Learned estimates of DFT results for possibly hypothetical materials (not simulated directly):

the β-Ga$_2$O$_3$–β-AlGa$_{0.75}$In$_{0.25}$O$_3$ heterointerface on a ($\bar{2}$01) β-Al$_{1.25}$In$_{0.5}$Ga$_{0.25}$O$_3$ substrate was studied in an ML model of a dielectric-dependent hybrid+SOC (remark: this method failed a lab check), where its VBO (β-Ga$_2$O$_3$ − β-AlIn$_{0.25}$Ga$_{0.75}$O$_3$) equals 0.06 eV. Ag$_4$SeF (space group P2$_1$/m, No. 11) was studied in ML-r²SCAN, where its Drude plasma energy ħΩ_p equals 2.92 eV.